# Values estimated by a neural network for known or invented materials (not calculations)

ML-r2SCAN with HSE06's shift gives amorphous SiO₂-Al₂O₃-P₂O₅ (molar ratio 79.5:15.7:4.8) (remark: a learned potential made the glass; this method failed a lab check) a predicted Tauc bandgap Eg of 6.95 eV. ML-r2SCAN with HSE06's shift gives amorphous As28Sn3W69 (remark: a learned potential made the glass; this method failed a lab check) a predicted Tauc bandgap Eg of 2.53 eV.